CrTi$_2$NiO$_8$ [C2/m] was studied in ML-r²SCAN+U, where its bulk modulus equals 183 GPa.
Within ML-DFT (r2SCAN), Zn$_3$Au$_2$CuHfY$_2$ [Amm2] is found to have a bulk modulus of 105 GPa.
Within ML-DFT (r2SCAN), Ga$_3$InAlLa$_6$Si$_3$Ge$_6$ [P4/nmm] is found to have a bulk modulus of 69 GPa.
PdB$_3$C$_3$ [R3c] was studied in ML-DFT (r2SCAN), where its bulk modulus equals 203 GPa.